Surrogate-model predictions

| Formula | Method | Work of separation [J/m^2] |
|---|---|---|
| Nb2C(201) with a VB2(10-12) overlayer | ML-r2SCAN+rVV10 | 4.35 |